Calculated results with some random noise added

With approximate r²SCAN, we obtain for Taᵢ migration in diamond-cubic Si (+1 charge state, unpaired electrons: 2) a 3D migration barrier of 2.84 eV.
With approximate HSE06, we obtain for Mgᵢ migration in zinc-blende GaAs (+2 charge state) a 3D migration barrier of 0.52 eV.